Properties predicted by machine learning (not simulated directly):

Calculations on the junction between BaHf0.75Ti0.25O3 and BaSnO3, coherently strained to (001)-oriented KNbO3 with an ML model of a dielectric-dependent hybrid + SOC (remark: this method failed a lab check) yield a valence band lineup (BaHf0.75Ti0.25O3 measured from BaSnO3) of 0.35 eV. Calculations on ZrPdO4 (space group Pmmm) with ML-DFT (r2SCAN) yield a ΔH_f of -2.02 eV/atom. With ML-r²SCAN+rVV10 with HSE06 band edges, we obtain for 1L-WS2 contacted by NbSe2 (remark: this method failed a lab check) a Schottky barrier Φ_n of 1.75 eV. Calculations on PuHf2Sc13Al5 (space group P6/mmm) with ML-DFT (r2SCAN) yield a ΔH_f of -0.23 eV/atom. Calculations on non-crystalline Ta–Na–P–O (18.3 at.% Ta, 12.9 at.% Na, 4.7 at.% P and 64 at.% O) with ML-r²SCAN with HSE06's shift (remark: a learned potential made the glass; this method failed a lab check) yield a predicted optical band gap (Tauc) of 4.86 eV. With ML-HSE06 + SOC, we obtain for the junction between In0.5Al0.5Sb and In0.25Al0.75Sb, coherently strained to (001)-oriented ZnTe (remark: this method failed a lab check) a valence band lineup (In0.5Al0.5Sb measured from In0.25Al0.75Sb) of 0.16 eV. With ML-DFT (r2SCAN), we obtain for the (210) surface of Al10Zn2Ga11Sn7 (space group P4/mbm) a vacuum work function of 4.19 eV. Calculations on the junction between In0.4375Ga0.5625Sb and In0.5Al0.5Sb, coherently strained to (001)-oriented InAs0.875P0.125 with ML-HSE06 + SOC (remark: this method failed a lab check) yield a valence band lineup (In0.4375Ga0.5625Sb measured from In0.5Al0.5Sb) of 0.22 eV. With ML-r²SCAN with hybrid band edges, we obtain for the a-Pr0.9Ti0.1O0.94N0.4/Si interface (remark: a learned potential made the glass; this method failed a lab check; 4f levels left out) an electron barrier height of 0.93 eV. With ML-DFT (r2SCAN), we obtain for CdAlAsS (space group R3m) an average linear thermal expansion coefficient at 300 K of 5.1 ppm/°C. With ML-DFT (r2SCAN), we obtain for BaPbBr2F2 (space group P4mm) a m_e* of 0.50 m_0. Calculations on non-crystalline Al–Sr–Si–La–O (18 at.% Al, 11.5 at.% Sr, 6.6 at.% Si, 4.9 at.% La and 59 at.% O) with ML-DFT (r2SCAN) (remark: a learned potential made the glass) yield a formation energy per atom (ΔE_f) of -3.24 eV/atom. Calculations on osmium trioxide difluoride (space group P2_1/c) with ML-r²SCAN+rVV10 yield an effective mass of holes of 12.4 m_0. With ML-hybrid DFT (HSE06), we obtain for LaY(PO4)2 (space group P-3m1) a predicted E_g of 6.15 eV. Calculations on W5B4C (space group P-4m2) with ML-DFT (LDA) yield a bulk modulus B of 367 GPa. Calculations on the junction between InP and Al0.9375Ga0.0625As0.0625Sb0.9375, coherently strained to (001)-oriented In0.125Al0.875As with ML-HSE06 + SOC (remark: this method failed a lab check) yield a conduction band lineup (Al0.9375Ga0.0625As0.0625Sb0.9375 measured from InP) of 0.33 eV.